Crystal; Space group; Case; Functional; Remark; Result
amorphous Sn-Ge-Ga-O (cation ratio Sn:Ge:Ga = 77:12:11); -; -; ML-r²SCAN; a learned potential made the glass; static relative permittivity ε_r 13.9
CsRuO4; C2, no. 5; -; ML-r²SCAN; -; electron effective mass 12.4 m₀
Sm2Zr4TaAgO15; P21/c, no. 14; -; ML-r²SCAN; 4f levels left out; predicted E_g 0.98 eV
LiGa3As2Se2; P-4m2, no. 115; -; ML-r²SCAN; -; ε_elec from r2SCAN 8.0
amorphous Sb25Si12Ge8Te55; -; -; ML-r2SCAN with HSE06's shift; "a learned potential made the glass; this method failed a lab check"; predicted Tauc band gap 0.78 eV
(B,Cs)O_x-inserted amorphous SiO2/HfO2 (inserted cations: 75% B, 25% Cs); -; -; ML-r²SCAN; "a learned potential made the glass; this method failed a lab check; the HfO2 is largely crystalline"; threshold voltage shift ΔV_th -0.968 V
Ba2Fe2OS2F2; I4/mmm; -; ML-r²SCAN; without LO-TO splitting; ω_max(Γ) 395 cm⁻¹
Zn(0001) on Ta2O5(100) (B-type pentoxide structure); -; -; ML-r2SCAN+rVV10 with HSE06 band edges; -; Schottky barrier to the conduction band 0.41 eV
amorphous Sb37As31Se22Te10; -; -; ML-HSE; a learned potential made the glass; predicted gap without tail states 1.41 eV
AlP; F-43m; Mn on Al's site, in the growth that favours it most; ML-r2SCAN with HSE06 band edges; further charges may be stable; formation energy with the Fermi level at midgap 0.98 eV
As2Se5; P-1; -; ML-r²SCAN; -; modulus of elasticity in shear 4.57 GPa
MgCd2HSb4; P21, no. 4; -; ML-HSE; -; predicted E_g 0.77 eV
Sr2SnO4; Cmce, no. 64; N dopant on an O site, at the defect's most favorable μ limit; ML-r2SCAN with HSE06 band edges; further charges may be stable; formation energy with the Fermi level at midgap 2.57 eV
amorphous (Hf0.83Ti0.14Ge0.03)O2; -; -; ML-r²SCAN; a learned potential made the glass; static relative permittivity ε_r 19.8
interface of KxNa1−xNbO3 (x = 0.5) with KTaxNb1−xO3 (x = 0.25) grown on KNbO3(001); -; -; an ML model of a dielectric-dependent hybrid+SOC; this method failed a lab check; conduction band offset of KTa0.25Nb0.75O3 with respect to K0.5Na0.5NbO3 0.00 eV
In0.625Ga0.375As/In0.875Al0.125As0.5P0.5 on InP(001); -; -; ML-HSE06+SOC; this method failed a lab check; conduction band offset of In0.875Al0.125As0.5P0.5 with respect to In0.625Ga0.375As 0.31 eV
Na4U2Cr4TeO23; P-1, no. 2; -; ML-HSE; -; ion-clamped dielectric constant 3.17
Sr2Ga2(B2O5)(BO3)2(102) slab; P-1, no. 2; from the bulk band edges; ML-HSE; -; ionization potential 7.50 eV
a-In0.7Ga0.3O1.5/germanium interface; -; -; ML-r2SCAN with hybrid band edges; "a learned potential made the glass; this method failed a lab check"; conduction band offset of In0.7Ga0.3O1.5 with respect to Ge -0.60 eV
a-ZrO2/crystalline TaTc interface; -; -; ML-r²SCAN; a learned potential made the glass; work of separation W_sep without relaxation 3.31 J m⁻²
Fe3Ga2Au(11-20) slab; P63/mmc, no. 194; -; ML-r²SCAN; -; work function Φ 4.47 eV
VScAl(210) slab; Pnma, no. 62; -; ML-r²SCAN; -; work function Φ 3.99 eV
amorphous W-Na-Fe (20 at.% Na and 16 at.% Fe, balance W); -; -; ML-r²SCAN; a learned potential made the glass; density (d) 12.62 g/cm3
HfRu contact to indium phosphide (100); -; -; ML-r²SCAN; -; interfacial energy γ 0.61 J m⁻²